- GeTeAuO2F3 (space group P1): ML-r2SCAN+rVV10 estimated energy band gap 1.9 eV
- CdAuF6 (space group C2/c): ML-r2SCAN+U estimated energy band gap 1.1 eV
- Br20 F1 Ge1 Nb9 O9 (space group Cm): ML-r²SCAN estimated energy band gap 0.9 eV
- F2 Mo1 O4 Ti1 (space group P1): ML-r2SCAN+rVV10 estimated energy band gap 2.6 eV
- Al3 Ca1 Y1 (space group Pnma): ML-r²SCAN estimated energy band gap 0.0 eV
- C1 Fe1 Ga1 Nb1 (space group P-6m2): ML-r²SCAN estimated energy band gap 0.0 eV
- Ag1 Y2 Zn7 (space group P-4m2): ML-r²SCAN estimated energy band gap 0.0 eV
- F9 Hf1 In3 (space group Cc): ML-r²SCAN estimated energy band gap 2.4 eV
- C22H24CuTa4O4 (space group P-1): ML-r2SCAN+rVV10 estimated energy band gap 1.3 eV
- AlZn28Ga7Sn4 (space group I-4m2): ML-r2SCAN+rVV10 estimated energy band gap 0.0 eV
- Ni1 Sr2 Zn1 (space group P2_1/m): ML-r2SCAN+rVV10 estimated energy band gap 0.0 eV
- Ag7 Hf4 Li1 O32 P8 (space group P1): ML-r²SCAN estimated energy band gap 2.8 eV
- Ba3Sc2Al2Ga3Au3Se15 (space group P21/c): ML-TASK estimated energy band gap 2.5 eV
- Ti9Nb15Ge8 (space group F-43m): ML-r²SCAN estimated energy band gap 0.0 eV
- Mn1 S4 Ti2 (space group C2/m): ML-r²SCAN estimated energy band gap 0.0 eV
- Rb2NiO2 (space group P21/c): ML-r²SCAN estimated energy band gap 1.8 eV
- Pa1 Rh1 Sn1 (space group P2_1/m): ML-r²SCAN estimated energy band gap 0.0 eV
- Co9 Ho1 Mg2 (space group R-3m): ML-r²SCAN (remark: 4f levels left out) estimated energy band gap 0.0 eV
- In1 O6 Sb3 (space group I-42m): ML-r2SCAN+rVV10 estimated energy band gap 2.4 eV
- GdNi4P2 (space group P42/mnm): ML-r²SCAN estimated energy band gap 0.0 eV
- Au4 Bi1 Sb1 Te2 (space group P2/m): ML-r²SCAN estimated energy band gap 0.0 eV
- P8 Pr2 Sb5 Zn3 (space group Fmmm): ML-r2SCAN+rVV10 (remark: 4f levels left out) estimated energy band gap 0.0 eV
- Hg1 Mg4 S5 (space group Cmc2_1): ML-r2SCAN+rVV10 estimated energy band gap 2.7 eV
- Ge8 Ni11 S24 Se2 (space group P1): ML-r²SCAN estimated energy band gap 0.3 eV
- S3 Sn1 Sr1 (space group P2_1/c): ML-r2SCAN+rVV10 estimated energy band gap 2.1 eV
- Ag1 Co2 Ge2 Ir3 Mg2 (space group Pmma): ML-r²SCAN estimated energy band gap 0.0 eV
- N4 Ta3 (space group I4/mmm): ML-GGA-PBEsol estimated energy band gap 0.0 eV
- ThZr6C4 (space group C2/m): ML-DFT-LDA estimated energy band gap 0.0 eV
- Al2 S1 Se1 (space group P6_3/mmc): ML-r2SCAN+rVV10 estimated energy band gap 1.4 eV
- Cd5 Pa1 Se3 Te1 Zr6 (space group R-3m): ML-r²SCAN estimated energy band gap 0.0 eV
- Ac5 O12 V2 (space group C2/m): ML-r2SCAN+rVV10 estimated energy band gap 0.7 eV
- La3 Lu1 O13 Si3 Sr1 (space group P2_1): ML-r²SCAN estimated energy band gap 5.2 eV